Machine-learning estimates, not calculations

Within ML-estimated r²SCAN+rVV10, Ni3Sn4(001)/ThRh3(110) is found to have an interface separation energy of 3.51 J/m².
Within ML-estimated r²SCAN+rVV10, NbGa3(101)/Ag2F(01-11) is found to have an interface separation energy of 2.05 J/m².